To the reader: each result here is what a machine-learned model estimates the named functional would give, not a calculation or measurement. Some random noise has been added.

For the binding energy (energy released when two neutral defects form a neutral pair) of the nearest-neighbour pair of Ca on the Ge sublattice and Mg on the Ge sublattice in quartz-type GeO2, ML-predicted HSE06 yields 2.2 eV.
Estimated pair stabilization energy (energy saved by combining two neutral defects into a neutral complex) for a defect pair in SiGe (F-43m) with an extra Cr atom between lattice sites next to Hf at a site normally held by Si (ML-predicted HSE06): 0.97 eV.
Density functional theory with ML-predicted HSE06 puts the neutral complex binding energy for the nearest-neighbour pair of the B_Zn substitutional defect and the Fe_Ga substitutional defect in crystalline InGaZnO4, with Ga and Zn ordered in rows at about 0.58 eV.
According to ML-predicted HSE06, the neutral-pair binding energy for interstitial Li and Si occupying one Zn site in adjacent positions in the zinc-blende ZnTe lattice equals about 0.70 eV.
